Estimated by a model fitted to DFT

- wurtzite ZnO, La–Si complex (La_{Zn}–Si_{Zn}): ML-estimated HSE06 pairing energy (energy cost of separating the pair) for La_{Zn}^• + Si_{Zn}^•• -> (La_{Zn}–Si_{Zn})^••• -0.81 eV
- diamond (C), S–Cl complex (S_{C}–Cl_{i}): ML-predicted HSE06 (remark: shallow levels aren't counted) transition level ε(3+/2+) measured from the VBM 0.18 eV
- 2H-WS2 (P63/mmc), K on W's site next to a vacancy of W: ML-predicted HSE06 (remark: shallow levels aren't counted) transition level ε(1−/2−) measured from the VBM 0.87 eV
- monoclinic ZrO2, Mn–S complex (Mn_{Zr}–S_{O}): ML-HSE06 pairing energy (energy cost of separating the pair) for Mn_{Zr}^• + S_{O}^•••• -> (Mn_{Zr}–S_{O})^••••• 1.56 eV